crystal; method; remark; formation energy [eV/atom]
a-B–C–H (52 at.% B, 39 at.% C and 9 at.% H, 2.450 g/cc); ML-r²SCAN+rVV10; a learned potential made the glass; 0.33
a-F₆₂Zr₃₈ (2.461 g/cc); ML-r²SCAN+rVV10; a learned potential made the glass; -2.85
amorphous La78Hf22 oxide; ML-r²SCAN+rVV10; a learned potential made the glass; -3.72
a-MgTiOxNy (Mg:Ti = 62:38, O:N = 80:20); ML-r²SCAN+rVV10; a learned potential made the glass; -2.72
a-Hf₀.₆₈Al₀.₁₈Ti₀.₁₄O₁.₉₁; ML-r²SCAN+rVV10; a learned potential made the glass; -3.59
a-Si₀.₅P₀.₃₂Zn₀.₁₈O₁.₉₈; ML-r²SCAN+rVV10; a learned potential made the glass; -2.59
a-Si–N–H (75 at.% Si, 3 at.% N and 22 at.% H, 2.195 g/cc); ML-r²SCAN+rVV10; a learned potential made the glass; 0.18
amorphous W61Zr39 oxide; ML-r²SCAN+rVV10; a learned potential made the glass; -2.71
amorphous Au₃₄Cu₇P₁₇Zr₄₂ alloy; ML-DFT-r2SCAN; a learned potential made the glass; -0.68
a-Si₀.₉₅Bi₀.₀₅O₁.₉₇₅; ML-r²SCAN+rVV10; a learned potential made the glass; -2.92
amorphous Y74Al20Si6 oxide; ML-r²SCAN+rVV10; a learned potential made the glass; -3.68
a-Al₃₄Fe₁₂H₄₀O₁₄ (1.978 g/cc); ML-r²SCAN+rVV10; a learned potential made the glass; -0.96
amorphous Si86Al14 oxynitride with 23% N; ML-r²SCAN+rVV10; a learned potential made the glass; -2.47
a-Si₀.₅₆Ta₀.₃₁Hf₀.₁₃O₂.₁₅₅; ML-r²SCAN+rVV10; a learned potential made the glass; -3.05
a-Zn₀.₅₉Hf₀.₂₁Ga₀.₂O₁.₃₁; ML-r²SCAN+rVV10; a learned potential made the glass; -2.22
amorphous Al55Mo35Zr10 oxynitride with 16% N; ML-r²SCAN+rVV10; a learned potential made the glass; -2.64
amorphous W23Sb29Te34Se14; ML-r²SCAN+rVV10; a learned potential made the glass; -0.05
a-B₆₀Co₂₆Fe₁₄; ML-DFT-r2SCAN; a learned potential made the glass; 0.00
a-Ta₀.₇₆Zr₀.₁₃Al₀.₁₁O₂.₃₂₅; ML-r²SCAN+rVV10; a learned potential made the glass; -3.12
amorphous Al₃₂Mo₄₂W₂₆ alloy; ML-DFT-r2SCAN; a learned potential made the glass; 0.14
amorphous B31Al26Ti22Si21 oxide; ML-r²SCAN+rVV10; a learned potential made the glass; -2.95
amorphous Zn73W22Ge5 oxide; ML-r²SCAN+rVV10; a learned potential made the glass; -1.82
a-Ge₂₆Sb₂₈Si₁₇Te₂₉; ML-r²SCAN+rVV10; a learned potential made the glass; 0.10
amorphous Al42Si29B16Sc13 oxide; ML-r²SCAN+rVV10; a learned potential made the glass; -3.09
a-Al₀.₄₈K₀.₂₈Hf₀.₂₄O₁.₃₄; ML-r²SCAN+rVV10; a learned potential made the glass; -3.18
amorphous C73H27 at 1.646 g/cm³; ML-r²SCAN+rVV10; a learned potential made the glass; 0.29
a-Si₀.₄₈Al₀.₃Ba₀.₂₂O₁.₆₃; ML-r²SCAN+rVV10; a learned potential made the glass; -3.17
a-Hf₀.₄₇Zr₀.₂₄Sc₀.₁₉Ti₀.₁O₁.₉₀₅; ML-r²SCAN+rVV10; a learned potential made the glass; -3.69
a-Ge₃₅S₄₄Se₂₁; ML-r²SCAN+rVV10; a learned potential made the glass; -0.25
a-Zn₀.₇₉W₀.₁₁In₀.₁O₁.₂₇; ML-r²SCAN+rVV10; a learned potential made the glass; -1.71
amorphous Si43Al39Hf18 oxynitride with 50% N; ML-r²SCAN+rVV10; a learned potential made the glass; -2.19
a-Na₀.₄₅K₀.₂₇Si₀.₂₈O₀.₉₂; ML-r²SCAN+rVV10; a learned potential made the glass; -2.44